Machine-learning estimates, not calculations

the hexagonal Zr5Si3 (10-10)/cubic Co2MnSi (110) interface was studied in estimated r2SCAN+rVV10, where its work of separation equals 3.91 J/m^2.